At the ML-r²SCAN level, Mg21Al2O24 in C2/m shows an isotopically pure average lattice thermal conductivity at 300 K (r2SCAN, BTE) of 24.4 W m-1 K-1.

According to ML-r²SCAN, K2HfO3 in Pnma (at 300 K) has an isotopically pure lattice thermal conductivity of 1.86 W m-1 K-1.

At the ML-r2SCAN+rVV10 level, CsGa5S8 in Cc (temperature: 300) shows an isotopically pure average lattice thermal conductivity at 300 K (r2SCAN, BTE) of 1.70 W m-1 K-1.

According to ML-r²SCAN, K2Zn3S4 in Fddd (at 300 K) has an isotopically pure lattice thermal conductivity of 1.13 W m-1 K-1.

At the ML-r²SCAN level, Ba8Ce2Nb3Al3O24 in P2 (temperature: 300) shows an isotopically pure average lattice thermal conductivity at 300 K (r2SCAN, BTE) of 2.19 W m-1 K-1.

According to ML-r²SCAN, MgDy2O4 in Pnma (at 300 K) has an isotopically pure lattice thermal conductivity of 2.73 W m-1 K-1.

At the ML-r²SCAN level, C15H18N2O4S in P-1 (at 300 K) shows an isotopically pure lattice thermal conductivity of 1.41 W m-1 K-1.

At the ML-r²SCAN level, RbAlSi7P2 in Pm shows an isotopically pure average lattice thermal conductivity at 300 K (r2SCAN, BTE) of 10.5 W m-1 K-1.

At the ML-r2SCAN+rVV10 level, Bi8Te6S3O3 in C2/m (at 300 K) shows an isotopically pure lattice thermal conductivity of 0.98 W m-1 K-1.

At the ML-r²SCAN level, La3AuSiS7 in P6_3 (at 300 K) shows an isotopically pure lattice thermal conductivity of 2.33 W m-1 K-1.

At the ML-r²SCAN level, arsenic trioxide (As4O6) in Cmcm (at 300 K) shows an isotopically pure lattice thermal conductivity of 2.30 W m-1 K-1.

According to ML-r2SCAN+rVV10, Pd3V2Se8 in P-3m1 (at 300 K) has an isotopically pure lattice thermal conductivity of 1.93 W m-1 K-1.

At the ML-r2SCAN+rVV10 level, Al6Zn2Ni3Se12S2 in Pm (at 300 K) shows an isotopically pure lattice thermal conductivity of 5.5 W m-1 K-1.

At the ML-r²SCAN level, NaBeAgGeAs24S13 in Cm (temperature: 300) shows an isotopically pure average lattice thermal conductivity at 300 K (r2SCAN, BTE) of 0.80 W m-1 K-1.

At the ML-r²SCAN level, Ba2ZnSe2F2 in P321 (at 300 K) shows an isotopically pure lattice thermal conductivity of 2.13 W m-1 K-1.

According to ML-r²SCAN, K2AgCuF8 in P-1 (at 300 K) has an isotopically pure lattice thermal conductivity of 1.12 W m-1 K-1.

According to ML-r²SCAN, indium molybdate (In2Mo3O12) in P1 (at 300 K) has an isotopically pure lattice thermal conductivity of 1.25 W m-1 K-1.

At the ML-r²SCAN level, K2Co2PtSe3S3 in Pnma (temperature: 300) shows an isotopically pure average lattice thermal conductivity at 300 K (r2SCAN, BTE) of 3.8 W m-1 K-1.

At the ML-r²SCAN level, SrCaGdYO5 in P-1 (at 300 K) shows an isotopically pure lattice thermal conductivity of 3.6 W m-1 K-1.

At the ML-r²SCAN level, KInSiSO3 in Pmn2_1 (at 300 K) shows an isotopically pure lattice thermal conductivity of 1.17 W m-1 K-1.

At the ML-r2SCAN+U level, RbK2FeV2O8 in P-3 (at 300 K) shows an isotopically pure lattice thermal conductivity of 1.61 W m-1 K-1.

According to ML-r2SCAN+rVV10, Fr2PdSe2 in Immm (at 300 K) has an isotopically pure lattice thermal conductivity of 1.75 W m-1 K-1.

At the ML-r²SCAN level, Be6CdZnO8 in P4/mmm (at 300 K) shows an isotopically pure lattice thermal conductivity of 21.5 W m-1 K-1.

At the ML-r²SCAN level, CrV5O12 in R-3m (at 300 K) shows an isotopically pure lattice thermal conductivity of 9.0 W m-1 K-1.